Ti2Bi2PAuO11 in R-3 / ML-r²SCAN / hole effective mass m_h* in the (001) plane: 3.4 m_0
ThHTeBr in R3m / ML-r²SCAN+rVV10 / hole effective mass m_h* in the (001) plane: 0.89 m_0
HfV(AsO4)3 in R3c / ML-r²SCAN / hole effective mass m_h* in the (001) plane: 8.1 m_0
La2TeS2 in R3m / ML-r²SCAN+rVV10 / hole effective mass m_h* in the (001) plane: 0.89 m_0
Cs3Mg2NiF9 in P-3m1 / ML-r²SCAN+U / hole effective mass m_h* in the (001) plane: 11.4 m_0
LaZrSbO6 in P321 / ML-r²SCAN / hole effective mass m_h* in the (001) plane: 9.8 m_0
Rb3Li3HfZnS6 in R3 / ML-r²SCAN / hole effective mass m_h* in the (001) plane: 2.18 m_0
UAgCl6 in R-3 / ML-r²SCAN+U / hole effective mass m_h* in the (001) plane: 6.0 m_0
Gd3FeSnS7 in P63 / ML-r²SCAN / hole effective mass m_h* in the (001) plane: 3.9 m_0
Cs5As5Se12 in P-4 / ML-r²SCAN+rVV10 / hole effective mass m_h* in the (001) plane: 3.5 m_0
FrTlGa2F8 in I-4 / ML-r²SCAN / hole effective mass m_h* in the (001) plane: 6.6 m_0
KEuSb in P4/nmm / ML-r²SCAN+rVV10 / hole effective mass m_h* in the (001) plane: 34 m_0
CsLiZnPo2 in I-4m2 / ML-r²SCAN+rVV10 / hole effective mass m_h* in the (001) plane: 0.65 m_0
Mg2Cr3NiTe3O18 in P312 / ML-r²SCAN+U / hole effective mass m_h* in the (001) plane: 7.5 m_0
RbK2ScV2O8 in P-3m1 / ML-r²SCAN / hole effective mass m_h* in the (001) plane: 3.06 m_0
CsSrScCl6 in P-31c / ML-r²SCAN+rVV10 / hole effective mass m_h* in the (001) plane: 16.8 m_0
HgBeS2 in P-4m2 / ML-r²SCAN / hole effective mass m_h* in the (001) plane: 0.64 m_0
ordered Hg0.5Zn0.5S in I-42d / ML-r²SCAN / hole effective mass m_h* in the (001) plane: 0.82 m_0
Ho2ScInS6 in R3 / ML-r²SCAN / hole effective mass m_h* in the (001) plane: 1.26 m_0
Na3Sr3Sb2As in P-62m / ML-r²SCAN+rVV10 / hole effective mass m_h* in the (001) plane: 1.22 m_0
Ga(OH)3 in P63/m / ML-r²SCAN / hole effective mass m_h* in the (001) plane: 6.0 m_0
Zn2GeSe2F2 in P-4m2 / ML-r²SCAN+rVV10 / hole effective mass m_h* in the (001) plane: 0.47 m_0
RbPaCl6 in R-3m / ML-r²SCAN+rVV10 / hole effective mass m_h* in the (001) plane: 2.51 m_0
Lu2Mo2O7 in I41/a / ML-r²SCAN+U / hole effective mass m_h* in the (001) plane: 1.85 m_0